Calculated results with some random noise added

Formula  Space group  System  Method  Remark  Result
ZnTe  F-43m  Al on Zn's site next to Cl on Te's site  approximate HSE06  the host may rearrange around Al_Zn–Cl_Te(0); Al_Zn–Cl_Te can rearrange into a lower defect; the host may rearrange around Cl_Te(-1)  binding energy (positive if they attract) (Al_Zn(+1) + Cl_Te(-1) → Al_Zn–Cl_Te(0)) 0.51 eV
HfZrO4  Pc  substitutional Al on the Hf sublattice next to W substituting for Hf, an ordered alloy  approximate HSE06  -  binding energy, neutral complex from neutral partners 2.82 eV
diamond cubic Si  Fd-3m  nearest-neighbor pair of Zn on the Si site and S in place of one Si atom  approximate HSE06  -  neutral binding energy 3.17 eV
bixbyite Y2O3  -  F on O's site next to N on O's site  approximate HSE06  -  complex binding energy for total charge 0 0.26 eV